Estimated by a model fitted to DFT

Fm-3m YSe(100) on Fd-3m ZnAl2O4(100); ML-estimated r²SCAN+rVV10 (remark: this method failed a lab check: work of separation); separation work 2.53 J/m^2
PdGa(100)/V3Ge(110) interface; ML-estimated r²SCAN+rVV10; separation work 3.66 J/m^2
KNbO3(100)/Bi2O2S(110) interface; ML-estimated r²SCAN+rVV10; separation work 0.42 J/m^2
IrGe4(0001)/hexagonal GaN(0001)A interface; ML-estimated r²SCAN+rVV10 (remark: this method failed a lab check: work of separation); separation work 3.31 J/m^2
PtSn(10-11)/Ga(100) interface; ML-estimated r²SCAN+rVV10; separation work 2.52 J/m^2
TiSi(001)/CuSe2(001) interface; ML-estimated r²SCAN+rVV10; separation work 2.11 J/m^2
ScAl3(110)/Ta5Si3(110) interface; ML-estimated r²SCAN+rVV10; separation work 3.36 J/m^2
Nb5Te4(110)/hexagonal CdSe(11-20) interface; ML-estimated r²SCAN+rVV10 (remark: this method failed a lab check: work of separation); separation work 0.4 J/m^2
Ir(001)/Ta-ended 211 MAX-structured Ta2AlC(0001); ML-estimated r²SCAN+rVV10 (remark: this method has passed no lab check, and failed one on pairs that react); ideal work of separation (W_sep) 7.14 J/m^2
P-6m2 WN(0001) on Pm-3m SmRh(100); ML-estimated r²SCAN+rVV10; separation work 5.25 J/m^2
HgPo(110)/SrTiO3(110) interface; ML-estimated r²SCAN+rVV10 (remark: this method failed a lab check: work of separation); separation work 0.46 J/m^2
Mo2B(211)/Pd3S(001) interface; ML-estimated r²SCAN+rVV10; separation work 3.35 J/m^2
Fdd2 PdF4(110) on Fd-3m Co3O4(111); ML-estimated r²SCAN+rVV10; separation work 1.89 J/m^2
TiAl(101)/C40-structured VSi2(11−21); ML-estimated r²SCAN+rVV10 (remark: this method has passed no lab check, and failed one on pairs that react); ideal work of separation (W_sep) 3.53 J/m^2
Be(0001)/Si-ended A15-structured V3Si(111); ML-estimated r²SCAN+rVV10 (remark: this method has passed no lab check, and failed one on pairs that react); ideal work of separation (W_sep) 3.32 J/m^2
CoAl(110) on MgTiO3(0001) (ilmenite structure); ML-estimated r²SCAN+rVV10 (remark: this method failed a lab check: a work of adhesion's change between two substrates); ideal work of separation (W_sep) 0.76 J/m^2
FeAl6(100)/SrSe(100) interface; ML-estimated r²SCAN+rVV10 (remark: this method failed a lab check: work of separation); separation work 0.61 J/m^2
HfMo2(110)/RuTe2(110) interface; ML-estimated r²SCAN+rVV10 (remark: this method failed a lab check: work of separation); separation work 3.4 J/m^2
LaYO3(001)/CuGaSe2(101) interface; ML-estimated r²SCAN+rVV10; separation work 1.31 J/m^2
NbP(001)/ZrN(100) interface; ML-estimated r²SCAN+rVV10; separation work 4.99 J/m^2
P4/nmm Ta2Se(001) on Fd-3m MgCu2(111); ML-estimated r²SCAN+rVV10; separation work 0.98 J/m^2
monoclinic BiVO4(110)/Nd2O3(0001) interface; ML-estimated r²SCAN+rVV10; separation work 1.11 J/m^2
Ni(111)/PbTi3O7(001) interface; ML-estimated r²SCAN+rVV10 (remark: this method failed a lab check: work of separation); separation work 1.61 J/m^2
Co2FeAl(110)/CuGaSe2(110) interface; ML-estimated r²SCAN+rVV10 (remark: this method failed a lab check: work of separation); separation work 1.79 J/m^2